ML estimates for possibly hypothetical materials (not calculations):

Formula & Symmetry & Functional & Phonon-limited resistivity at 300 K [μΩ cm] \\
\hline
CdCuAs & F-43m & ML-r²SCAN & 29.6 \\
AuGeTe & P3m1 & ML-r²SCAN & 18.6 \\
Y$_2$NiCu$_3$ & Pmm2 & ML-PBEsol & 21.5 \\
Pt2Al3 & P-3m1 & ML-r²SCAN & 6.5 \\
ScAu$_4$ & I4/m & ML-r²SCAN & 10.5 \\
CuZn$_2$ & P-1 & ML-r²SCAN & 5.2 \\
NiPtCuZn & F-43m & ML-r²SCAN & 4.50 \\
Eu$_3$Hf$_8$Ta$_2$Ag$_2$ & C2 & ML-PBEsol & 110 \\
ZnAl4 & R-3m & ML-r²SCAN & 3.75 \\
Pt3PdZn4 & I4/mmm & ML-r²SCAN & 3.95 \\
LuMo$_2$C$_2$N & Pnnm & ML-r²SCAN & 39.5 \\
Pd$_2$NbIn & P4/mmm & ML-r²SCAN & 16.8 \\
ScPd$_2$Sn & Fm-3m & ML-r²SCAN & 51 \\
YAu$_2$ & P6/mmm & ML-PBEsol + SOC & 21.2 \\
GeAg3 & I4/mmm & ML-PBEsol & 9.6 \\
Sr2Ca8Zn & Pmn21 & ML-r²SCAN & 42.1 \\
Sc15Ta2Te3S13 & I4/m & ML-PBEsol + SOC & 89 \\
Ba2Ni3 & P-3m1 & ML-PBEsol & 32.5 \\
IrGe$_7$ & Fm-3m & ML-r²SCAN & 41.9 \\
Sn$_5$Ru$_6$ & R-3m & ML-PBEsol + SOC & 66 \\
WGa$_3$ & P6$_3$/mmc & ML-PBEsol + SOC & 39.0 \\
Sn$_2$Se$_3$ (tin sesquiselenide) & P-3m1 & ML-r²SCAN & 97 \\
Ca3Ni4Ga4 & I-43m & ML-r²SCAN & 36.6 \\
La$_2$MgNi$_2$ & P-3 & ML-r²SCAN & 96 \\